1L-SnSe in contact with Pb (100) was studied in ML-r²SCAN+rVV10, where its unrelaxed work of separation equals 0.48 J/m².
monolayer h-BN on Ni(111) was studied in ML-r²SCAN+rVV10, where its unrelaxed work of separation equals 0.79 J/m².
Within ML-r²SCAN+rVV10, 1L-PtSe$_{2}$ in contact with RuAl (110) is found to have a unrelaxed work of separation of 1.81 J/m².
monolayer WSi2N4 on NbS2 was studied in ML-r²SCAN+rVV10, where its unrelaxed work of separation equals 0.33 J/m².
1L-α-In$_{2}$Se$_{3}$ (octahedral In down) in contact with NiSi$_{2}$ (111) was studied in ML-r²SCAN+rVV10, where its unrelaxed work of separation equals 0.80 J/m².
monolayer SnS on IrTe2 was studied in ML-r²SCAN+rVV10, where its unrelaxed work of separation equals 0.39 J/m².
Within ML-r²SCAN+rVV10, 1L-PtTe$_{2}$ in contact with CoSi$_{2}$ (111) is found to have a unrelaxed work of separation of 0.88 J/m².
Within ML-r²SCAN+rVV10, monolayer antimonene on Re(0001) is found to have a unrelaxed work of separation of 1.57 J/m².
Within ML-r²SCAN+rVV10, 1L-WSi$_{2}$N$_{4}$ in contact with NbC (100) is found to have a unrelaxed work of separation of 0.43 J/m².
Within ML-r²SCAN+rVV10, 1L-GaTe in contact with Ti (10-11) is found to have a unrelaxed work of separation of 3.16 J/m².
1L-SnSe$_{2}$ in contact with Ag (100) was studied in ML-r²SCAN+rVV10, where its unrelaxed work of separation equals 1.10 J/m².
Within ML-r²SCAN+rVV10, 1L-PtSe$_{2}$ in contact with CuZn (110) is found to have a unrelaxed work of separation of 0.92 J/m².
1L-GeS in contact with Mo (110) was studied in ML-r²SCAN+rVV10, where its unrelaxed work of separation equals 4.21 J/m².
1L-GeSe in contact with ZrC (100) was studied in ML-r²SCAN+rVV10, where its unrelaxed work of separation equals 1.03 J/m².
Within ML-r²SCAN+rVV10, 1L-MoSSe (S side down) in contact with Mg (0001) is found to have a unrelaxed work of separation of 0.70 J/m².
Within ML-r²SCAN+rVV10, 1L-SnS in contact with Sb (0001) is found to have a unrelaxed work of separation of 0.35 J/m².
Within ML-r²SCAN+rVV10, 1L-ZrSe$_{2}$ in contact with HfTe$_{2}$ is found to have a unrelaxed work of separation of 0.24 J/m².
Within ML-r²SCAN+rVV10, 1L-ZrNCl in contact with Fe (110) is found to have a unrelaxed work of separation of 0.44 J/m².
Within ML-r²SCAN+rVV10, monolayer α-In2Se3 (octahedral In down) on W(110) is found to have a unrelaxed work of separation of 5.17 J/m².
Within ML-r²SCAN+rVV10, 1L-MoSSe (S side down) in contact with In (101) is found to have a unrelaxed work of separation of 0.49 J/m².
1L-GeS in contact with Sb (01-12) was studied in ML-r²SCAN+rVV10, where its unrelaxed work of separation equals 0.40 J/m².
monolayer WS2 on Ni(100) was studied in ML-r²SCAN+rVV10, where its unrelaxed work of separation equals 1.52 J/m².
Within ML-r²SCAN+rVV10, 1L-WSe$_{2}$ in contact with ZrSiS is found to have a unrelaxed work of separation of 0.31 J/m².
Within ML-r²SCAN+rVV10, 1L-PdS$_{2}$ in contact with PtTe is found to have a unrelaxed work of separation of 0.32 J/m².